Values estimated by a neural network (not simulated directly):

## CaMgRh (space group Pnma), neutral vacant Ca site (Vac(Ca)), Ca-rich conditions
ML-DFT (r2SCAN) results
defect formation energy: 2.6 eV